Values estimated by a neural network for materials that may not exist (not simulated directly).

When a neutral N vacancy in KNbMo2Si6N12 [R32] (N-rich) is calculated with ML-r2SCAN, the formation energy is 4.4 eV.

When the β-Al0.25In0.25Ga1.5O3–β-In0.25Ga1.75O3 heterointerface, pseudomorphic on β-Al0.5Ga1.5O3(−201) is calculated with an ML model of a dielectric-dependent hybrid + spin-orbit coupling (remark: this method failed a lab check), the hole barrier from the first layer into the second is 0.0 eV.

We ran ML-r2SCAN on LaYCu6Pt4 [P-6m2] and found that its formation energy is -0.6 eV/atom.

When V3Nb2Si3 [C2/m] is calculated with ML-r2SCAN, the estimated band gap is 0.0 eV.